# Surrogate-model predictions for possibly hypothetical materials (not simulated directly)

Cr2Cu2Ga3 (space group Pc) / ML-r2SCAN meta-GGA / Drude plasma energy ħΩ_p: 2.55 eV
AsLa4S2Sn (space group P2/m) / ML-r2SCAN+rVV10 / Drude plasma energy ħΩ_p: 3.02 eV
RbCd3F9 (space group P6/mmm) / ML-r2SCAN meta-GGA / Drude plasma energy ħΩ_p: 2.21 eV
Co2Hf3Zn (space group P4/mmm) / ML-r2SCAN meta-GGA / Drude plasma energy ħΩ_p: 3.08 eV
Ge7La4Pd6Pt2Ru (space group P3m1) / ML-r2SCAN meta-GGA / Drude plasma energy ħΩ_p: 3.74 eV
CaRhAgP (space group P4/nmm) / ML-r2SCAN meta-GGA / Drude plasma energy ħΩ_p: 4.26 eV
Al2Pd3Y2 (space group R3m) / ML-r2SCAN meta-GGA / Drude plasma energy ħΩ_p: 3.44 eV
HfIrTiZr (space group Imm2) / ML-r2SCAN meta-GGA / Drude plasma energy ħΩ_p: 3.36 eV
Sc3VAl2C2 (space group P3m1) / ML-r2SCAN meta-GGA / Drude plasma energy ħΩ_p: 3.16 eV
Au8BaMg4 (space group I4/mmm) / ML-r2SCAN meta-GGA / Drude plasma energy ħΩ_p: 5.12 eV
Co13Rh3 (space group P-6m2) / ML-r2SCAN meta-GGA / Drude plasma energy ħΩ_p: 5.25 eV
Ge2Mn2Sm (space group I4/mmm) / ML-r2SCAN, from the Fermi surface / mean plasma frequency: 1.91 eV
CaIn6Pd6 (space group Immm) / ML-r2SCAN meta-GGA / Drude plasma energy ħΩ_p: 4.34 eV
Co3GaSc4 (space group R-3m) / ML-r2SCAN meta-GGA / Drude plasma energy ħΩ_p: 3.45 eV
Ga2YZn5 (space group Immm) / ML-r2SCAN meta-GGA / Drude plasma energy ħΩ_p: 5.40 eV
CuSrZn2 (space group R-3m) / ML-r2SCAN meta-GGA / Drude plasma energy ħΩ_p: 5.96 eV